crystal; functional; mass density (ρ) [g/cc]
SiO2-La2O3 glass (molar ratio 92.5:7.5); an ML model of a learned potential; 2.7